Neural-network predictions:

Hg0.125Mg0.875S0.9375Te0.0625/InAs0.375P0.625 interface grown on Al0.4375Ga0.5625Sb(001); ML-HSE06+SOC (remark: this method failed a lab check); hole barrier from the first layer into the second: -1.05 eV
In0.6875Al0.3125As/Al0.9375Ga0.0625Sb interface grown on GaSb(001); ML-HSE06+SOC (remark: this method failed a lab check); hole barrier from the first layer into the second: -0.29 eV
In0.125Ga0.875P/In0.0625Al0.375Ga0.5625P interface grown on GaAs(001); ML-HSE06+SOC (remark: this method failed a lab check); hole barrier from the first layer into the second: 0.20 eV
In0.375Ga0.625N/ZnO on GaN(10−10); ML-HSE06+SOC (remark: this method failed a lab check); hole barrier from the first layer into the second: 0.27 eV
AlAs0.875P0.125/Ge on GaAs(001); ML-HSE06+SOC (remark: this method failed a lab check); hole barrier from the first layer into the second: -1.29 eV
Cd0.125Zn0.875O/Al0.1875Ga0.8125N on Cd0.1875Zn0.8125O(0001); ML-HSE06+SOC (remark: this method failed a lab check); hole barrier from the first layer into the second: 0.09 eV
AlAs0.5625Sb0.4375/Zn0.375Mg0.625S interface grown on GaAs(110); ML-HSE06+SOC (remark: this method failed a lab check); hole barrier from the first layer into the second: 2.50 eV
In0.25Al0.75As/AlAs0.5Sb0.5 interface grown on InP(110); ML-HSE06+SOC (remark: this method failed a lab check); hole barrier from the first layer into the second: -0.31 eV
Al0.6875Ga0.3125As0.4375P0.5625/In0.25Al0.5625Ga0.1875As0.625Sb0.375 on GaSb(001); ML-HSE06+SOC (remark: this method failed a lab check); hole barrier from the first layer into the second: -0.24 eV
In0.125Ga0.875As0.5625Sb0.4375/AlAs0.6875Sb0.3125 interface grown on GaAs(001); ML-HSE06+SOC (remark: this method failed a lab check); hole barrier from the first layer into the second: 0.62 eV
Hg0.0625Cd0.9375S/In0.4375Al0.5625As0.6875Sb0.3125 interface grown on Zn0.625Cd0.375Se(001); ML-HSE06+SOC (remark: this method failed a lab check); hole barrier from the first layer into the second: -1.58 eV
Zn0.4375Cd0.5625Se/Al0.0625Ga0.9375As0.875Sb0.125 interface grown on Ge(110); ML-HSE06+SOC (remark: this method failed a lab check); hole barrier from the first layer into the second: -0.91 eV
Al0.5625Ga0.4375P/In0.125Al0.125Ga0.75P on GaSb(110); ML-HSE06+SOC (remark: this method failed a lab check); hole barrier from the first layer into the second: -0.18 eV
InAs0.625P0.375/In0.75Al0.25As0.75P0.25 on InAs0.8125Sb0.1875(001); ML-HSE06+SOC (remark: this method failed a lab check); hole barrier from the first layer into the second: 0.00 eV
Si0.0625Ge0.9375/Si on GaAs(001); ML-HSE06+SOC (remark: this method failed a lab check); hole barrier from the first layer into the second: 0.56 eV
Zn0.3125Cd0.6875Se/GaAs0.0625P0.9375 on Al0.8125Ga0.1875As(001); ML-HSE06+SOC (remark: this method failed a lab check); hole barrier from the first layer into the second: -0.40 eV
ZnS0.6875Te0.3125/GaAs0.875Sb0.125 on Al0.9375Ga0.0625Sb(110); ML-HSE06+SOC (remark: this method failed a lab check); hole barrier from the first layer into the second: -0.61 eV
Si0.34375Ge0.65625/Al0.5Ga0.5As interface grown on Si0.59375Ge0.40625(001); ML-HSE06+SOC (remark: this method failed a lab check); hole barrier from the first layer into the second: 0.51 eV
GaAs/Al0.6875Ga0.3125As interface grown on AlAs(001); ML-HSE06+SOC (remark: this method failed a lab check); hole barrier from the first layer into the second: 0.41 eV
In0.4375Ga0.5625As/In0.4375Al0.5625As interface grown on In0.8125Al0.1875As(001); ML-HSE06+SOC (remark: this method failed a lab check); hole barrier from the first layer into the second: 0.31 eV
In0.375Al0.0625Ga0.5625As0.1875P0.0625Sb0.75/Hg0.375Zn0.625Se0.625Te0.375 interface grown on InP(001); ML-HSE06+SOC (remark: this method failed a lab check); hole barrier from the first layer into the second: 0.81 eV
AlAs0.0625P0.9375/In0.0625Ga0.9375As0.0625P0.9375 interface grown on GaAs(001); ML-HSE06+SOC (remark: this method failed a lab check); hole barrier from the first layer into the second: -0.59 eV
In0.125Ga0.875As/Al0.625Ga0.375As interface grown on InP(001); ML-HSE06+SOC (remark: this method failed a lab check); hole barrier from the first layer into the second: 0.31 eV
Si0.1875Ge0.8125/Si0.71875Ge0.28125 interface grown on InP(001); ML-HSE06+SOC (remark: this method failed a lab check); hole barrier from the first layer into the second: 0.29 eV